Surrogate-model predictions

| Crystal | Functional | Remark | Interfacial work of separation [J/m^2] |
|---|---|---|---|
| InBO3(10-14) covered by Ni2Si(001) | ML-predicted r²SCAN+rVV10 | this method failed a lab check: work of separation | 1.61 |
| Rb2PtS2(001) covered by CuGaS2(110) | ML-predicted r²SCAN+rVV10 | - | 0.4 |
| R-3m LiPb(10-11) on P4/mmm K2PdCl4(001) | ML-predicted r²SCAN+rVV10 | this method failed a lab check: work of separation | 1.24 |
| P4/mmm CoPt(100) on R-3m B13C2(01-15) | ML-predicted r²SCAN+rVV10 | - | 3.73 |
| SrV2O6(100) covered by AlNbO4(001) | ML-predicted r²SCAN+rVV10 | - | 0.5 |
| Im-3m Cr(110) on C2/c Ta6S(100) | ML-predicted r²SCAN+rVV10 | - | 3.5 |
| HfSiO4(101) covered by HoRh(100) | ML-predicted r²SCAN+rVV10 | this method failed a lab check: work of separation | 2.14 |
| GaP(110) covered by Hf(10-10) | ML-predicted r²SCAN+rVV10 | this method failed a lab check: work of separation | 2.87 |
| GaAs(110) covered by RhTe(10-10) | ML-predicted r²SCAN+rVV10 | this method failed a lab check: work of separation | 1.11 |
| CuAl2(211) covered by SrHg(111) | ML-predicted r²SCAN+rVV10 | - | 1.67 |
| HfW2(111) covered by HoTl(110) | ML-predicted r²SCAN+rVV10 | - | 3.59 |
| BiCuS2(001) covered by CrO2(110) | ML-predicted r²SCAN+rVV10 | this method failed a lab check: work of separation | 1.03 |
| Rh(100) covered by Nb5N6(10-10) | ML-predicted r²SCAN+rVV10 | - | 4.67 |
| Y3TaO7(010) covered by ZrSi2(010) | ML-predicted r²SCAN+rVV10 | this method failed a lab check: work of separation | 1.48 |
| Ba2SnO4(001) covered by Ba5Ta4O15(0001) | ML-predicted r²SCAN+rVV10 | - | 0.69 |
| Mo5Si3(100) covered by Nb2C(100) | ML-predicted r²SCAN+rVV10 | - | 4.28 |
| MgAl2O4(100) covered by Al(110) | ML-predicted r²SCAN+rVV10 | this method failed a lab check: work of separation | 1.9 |
| CaCN2(01-12) covered by Ir2Si(010) | ML-predicted r²SCAN+rVV10 | this method failed a lab check: work of separation | 1.01 |
| RuSb2(110) covered by MnO(100) | ML-predicted r²SCAN+rVV10 | - | 0.79 |
| Li(100) covered by hexagonal NbN(10-10) | ML-predicted r²SCAN+rVV10 | - | 1.83 |
| Fd-3m NdPt2(100) on P6/mmm ScB2(0001) | ML-predicted r²SCAN+rVV10 | - | 4.23 |
| Bi2GeO5(100) covered by Gd3NbO7(010) | ML-predicted r²SCAN+rVV10 | - | 1.53 |
| Pm-3m NbIr3(100) on P4/mmm NbIr(110) | ML-predicted r²SCAN+rVV10 | - | 7.26 |
| Pm-3m HoRh(100) on Fm-3m PbS(100) | ML-predicted r²SCAN+rVV10 | this method failed a lab check: work of separation | 2.33 |
| RuO2(100) covered by Nb(110) | ML-predicted r²SCAN+rVV10 | - | 5.04 |
| SrSi6N8(100) covered by Ir(111) | ML-predicted r²SCAN+rVV10 | this method failed a lab check: work of separation | 2.67 |
| NbPd3(101) covered by Sn(100) | ML-predicted r²SCAN+rVV10 | - | 2.9 |
| B13C2(01-12) covered by TiGe2(010) | ML-predicted r²SCAN+rVV10 | - | 2.93 |
| Ta2Ni(211) covered by bcc W(110) | ML-predicted r²SCAN+rVV10 | - | 5.43 |
| CoPt(100) covered by Tc(10-10) | ML-predicted r²SCAN+rVV10 | - | 4.94 |
| MgTi2O5(110) covered by AgTcO4(001) | ML-predicted r²SCAN+rVV10 | - | 0.68 |
| P63/mcm Ta5N6(0001) on Cmcm SrSn(010) | ML-predicted r²SCAN+rVV10 | - | 1.91 |